Formula & Symmetry & Case & Theory & Remark & Result \\
\hline
Al$_{0.65}$Si$_{0.35}$O$_{1.117}$N$_{0.372}$ glass & - & - & ML-r²SCAN & a learned potential made the glass & estimated gap with tail states 3.4 eV \\
amorphous Fe68Ta10Co16Zr6 & - & - & ML-r²SCAN & a learned potential made the glass & formation energy 0.1 eV/atom \\
Ge$_{0.875}$Sn$_{0.125}$/Si$_{0.15625}$Ge$_{0.84375}$ heterojunction grown on Si$_{0.375}$Ge$_{0.625}$(001) & - & - & ML-HSE06 with spin–orbit coupling & this method failed a lab check & electron barrier from the first layer into the second 0.1 eV \\
cubic La$_3$Sb$_5$O$_{12}$ & I-43m, #217 & - & ML-r²SCAN & - & bulk modulus 59 GPa \\
cubic ruthenium diselenide (100) deposited on tetragonal AlInP$_2$ (112) [zincblende (110)] & - & - & ML-r²SCAN+rVV10 with HSE06 band edges & - & valence offset (film less substrate) -0.3 eV \\
monoclinic SnLu$_4$Ge$_2$O$_{12}$ & C2/m, #12 & temperature: 300 & ML-r²SCAN & - & mean lattice thermal conductivity with one isotope of each element at 300 K by the Boltzmann equation in r2SCAN 13 W/(m K) \\
cubic iridium (100) deposited on tetragonal AlInAs$_2$ (100) [zincblende (110)] & - & - & ML-r²SCAN+rVV10 with HSE06 band edges & this method failed a lab check & electron barrier 0.4 eV \\
monoclinic NdBa$_2$AsO$_6$ & C2/m, #12 & (001) slab & ML-r²SCAN & - & surface energy 1.1 J/m² \\
monoclinic Au$_{11}$ZnAl$_8$Sr$_4$ & Pm, #6 & - & ML-r²SCAN & - & plasma frequency 4.2 eV \\
orthorhombic CoTiB$_2$ & Amm2, #38 & - & ML-r²SCAN & - & energy of formation -0.7 eV per atom \\
rhombohedral LaHIBr & R3m, #160 & - & ML-r²SCAN+D4 & - & shear modulus 13 GPa \\
AlNbO3 & P-31m & O vacancy & ML-HSE & further charges may be stable & transition level above valence band (+1/0) 0.5 eV \\